Surrogate-model predictions

Compound & Functional & Remark & Separation work [J/m²] \\
\hline
cubic MgAu(100) grown on cubic Ca$_{3}$BiN(100) & surrogate r²SCAN+rVV10 & this method failed a lab check: work of separation & 1.29 \\
α-Pt$_{2}$Si(112) grown on monoclinic Ga$_{4}$GeO$_{8}$(001) & surrogate r²SCAN+rVV10 & this method failed a lab check: work of separation & 1.29 \\
Pm-3m NdCd(110) on P63/mmc Mo2GaC(10-10) & surrogate r²SCAN+rVV10 & - & 2.08 \\
cubic CoAl(110) grown on hexagonal MgB$_{2}$(0001) & surrogate r²SCAN+rVV10 & - & 4.5 \\